Surrogate-model predictions for real and hypothetical materials

MnSnS4 (P2/m)
functional: ML-r2SCAN+rVV10
Young's modulus of elasticity: 58 GPa